Crystal & Symmetry & Theory & Result \\
\hline
KSr8La2O9 & P3m1, #156 & ML-r2SCAN+rVV10 & cohesive energy of the solid 5.23 eV atom⁻¹ \\
Ca2(S2O5)(SO3) & P-1, #2 & ML-DFT-r2SCAN & reflectivity below the band gap 0.0592 \\